Machine-learning estimates for possibly hypothetical materials

At the ML-HSE06 with spin-orbit coupling where it matters, over all directions level, strontium yttrium oxide (SrY2O4) (Fd-3m, No. 227) shows an average electron effective mass of 0.48 m_0.

According to ML-r²SCAN+rVV10, Zr3WN6 (Imm2, No. 44) has an average electron effective mass of 0.90 m_0.

According to ML-r²SCAN+U, TlCdFeF6 (Immm, No. 71) has an average electron effective mass of 26.7 m_0.

At the ML-DFT (r2SCAN) level, Ag2MnH2I8 (P2, No. 3) shows an average electron effective mass of 1.66 m_0.

At the ML-r²SCAN+rVV10 level, YAu3S3 (Pccm, No. 49) shows an average electron effective mass of 0.45 m_0.

At the ML-r²SCAN+rVV10 level, RaSrSe2 (P4/nmm, No. 129) shows an average electron effective mass of 0.42 m_0.

According to ML-DFT (r2SCAN), La3Nd3MnAl2ZnS14 (P6_3, No. 173) has an average electron effective mass of 4.8 m_0.

At the ML-DFT (r2SCAN) level, MgCd3S4 (Pmn2_1, No. 31) shows an average electron effective mass of 0.211 m_0.

At the ML-DFT (r2SCAN) level, KNa2TlF6 (R3, No. 146) shows an average electron effective mass of 0.93 m_0.

According to ML-r²SCAN+rVV10, Tl2NbO3F (I4mm, No. 107) has an average electron effective mass of 0.51 m_0.

According to ML-r²SCAN+U, Ba5Bi8Mn4O21 (I4/m) has an average electron effective mass of 0.79 m_0.

At the ML-r²SCAN+rVV10 level, RbBeScS3 (Cmcm, No. 63) shows an average electron effective mass of 0.83 m_0.

According to ML-DFT (r2SCAN), La3MnAlS7 (P6_3, No. 173) has an average electron effective mass of 5.3 m_0.

At the ML-DFT (r2SCAN) level, Bi2TeO6 (P2_1/c, No. 14) shows an average electron effective mass of 1.54 m_0.

At the ML-DFT (r2SCAN) level, BaZn2(AsO4)2 (R-3, No. 148) shows an average electron effective mass of 0.38 m_0.

At the ML-r²SCAN+rVV10 level, PbPuBr6 (C2/m, No. 12) shows an average electron effective mass of 10.8 m_0.

At the ML-r²SCAN+U+rVV10 level, Rb3MgBr5 (I4/mcm, No. 140) shows an average electron effective mass of 0.36 m_0.

According to ML-r²SCAN+U+rVV10, Rb9Tl3FeCo3Cl20 (I4/mcm, No. 140) has an average electron effective mass of 23.1 m_0.

According to ML-DFT (r2SCAN), Y6CdTcSi8O28 (P1) has an average electron effective mass of 26.6 m_0.

At the ML-r²SCAN+rVV10 level, Fr2CuBrCl6 (I4/mmm, No. 139) shows an average electron effective mass of 0.45 m_0.

At the ML-DFT (r2SCAN) level, Mg6ZrS8 (Fm-3m, No. 225) shows an average electron effective mass of 0.91 m_0.

At the ML-r²SCAN+U level, Na4Li6Fe5Br4Cl6F10 (P-1, No. 2) shows an average electron effective mass of 20.7 m_0.

According to ML-r²SCAN+rVV10, ZnSb2O3Cl2 (Pnma) has an average electron effective mass of 1.00 m_0.

According to ML-r²SCAN+rVV10, Cs2K2CdP2 (R-3m, No. 166) has an average electron effective mass of 0.32 m_0.